Surrogate-model predictions

ML-predicted r²SCAN+rVV10 gives Pm-3m PdCu3(110) on I4/m Ti5Te4(110) an interface separation energy of 1.84 J/m^2.
ML-predicted r²SCAN+rVV10 predicts that R-3m Sr2NI(0001) on Immm CsO(011) has an interface separation energy of 0.22 J/m^2.
ML-predicted r²SCAN+rVV10 gives Fm-3m YSe(100) on R-3m AgScO2(01-12) (remark: this method failed a lab check: work of separation) an interface separation energy of 1.36 J/m^2.
ML-predicted r²SCAN+rVV10 predicts that P6/mmm YB₂(101̄0) deposited on I4₁/amd Sn(100) has an interface separation energy of 2.28 J/m^2.